Approximate values: calculated results with some random noise added.

For the binding energy of the complex for neutral defects (isolated defects minus complex) of a vacant lanthanum site neighboring silicon incorporated on the lanthanum sublattice in A-type La<sub>2</sub>O<sub>3</sub> (remark: the host may rearrange around Si_La–v_La(0); Si_La–v_La can rearrange into a lower defect; the host may rearrange around v_La(0)), approximate HSE06 yields 3.94 eV.
Our approximate r2SCAN estimate of the E<sub>rel</sub> (lowest found at r = 4.68 Å, q = +2, zero at the nearest pair) for chlorine incorporated on the selenium sublattice neighboring chlorine incorporated on the selenium sublattice in 2H-WSe<sub>2</sub> (remark: Cl_Se–Cl_Se(+2) has its parts in two layers) is 0.3 eV.
The approximate r2SCAN data give the valence band offset (GaAs relative to Ge) for the heterojunction formed by GaAs on (110)-oriented Ge as about -0.62 eV.
Next is magnesium incorporated on the aluminum sublattice neighboring gallium incorporated on the aluminum sublattice in alpha-Al<sub>2</sub>O<sub>3</sub>, where approximate PBE0 puts the binding energy of the complex for Ga<sub>Al</sub><sup>+</sup> + Mg<sub>Al</sub><sup>+</sup> ⇌ (Ga<sub>Al</sub>–Mg<sub>Al</sub>)<sup>2+</sup> (isolated defects minus complex) at -0.05 eV.
The value we adopt for the approximate r2SCAN with HSE06 band edges electron injection barrier of YNi3 on AlGaN2(0001) (remark: this method failed its lab check) is 1.8 eV.
Entry for TiW (110) (Fd-3m) [bcc (110)] deposited on NiAs (10-10) (P6<sub>3</sub>/mmc): approximate r2SCAN+rVV10 ideal work of separation = 3.0 J m-2.
Here the segregation energy relative to bulk silicon for Cu as an interstitial at the interface of GaP on Si(001) (1.69×10¹⁴ per cm²) is given by approximate HSE06 as 0.01 eV.
[approximate HSE06] The binding energy of the complex for C<sub>O</sub><sup>2+</sup> + Sr<sub>Zr</sub><sup>2-</sup> ⇌ (C<sub>O</sub>–Sr<sub>Zr</sub>)<sup>0</sup> (isolated defects minus complex) for strontium incorporated on the zirconium sublattice neighboring carbon incorporated on the oxygen sublattice in monoclinic ZrO<sub>2</sub> is about 1.3 eV.
[approximate HSE06] The binding energy of the complex for neutral defects (isolated defects minus complex) for sulfur incorporated on the oxygen sublattice neighboring fluorine incorporated on the oxygen sublattice in β-Ga<sub>2</sub>O<sub>3</sub> (C2/m, no. 12) is about 0.2 eV.
Result for bilayer Ta3SeI7, approximate r2SCAN+rVV10 level, W<sub>sep</sub>: 0.4 J m-2.
The value we adopt for the approximate r2SCAN E<sub>rel</sub> (lowest found at r = 4.77 Å, q = +1, zero at the nearest pair) of tungsten incorporated on the hafnium sublattice neighboring nitrogen incorporated on the oxygen sublattice in monoclinic HfZrO<sub>4</sub> (Pc, no. 7, ordered arrangement of the alloy atoms) (remark: a level of N_O–W_Hf may be missing) is 1.47 eV.
With the approximate HSE06 functional, the binding energy of the complex for Fermi level at the host's own trapped hole's level (isolated defects minus complex) for an oxygen self-interstitial neighboring chlorine incorporated on the oxygen sublattice in monoclinic ZrO<sub>2</sub> (remark: Cl_O–O_i(+5) has rearranged away from the named sites; the host may rearrange around Cl_O–O_i(+5); Cl_O–O_i(+5) may not be converged; the host may rearrange around Cl_O(+3)) works out to about -0.3 eV.
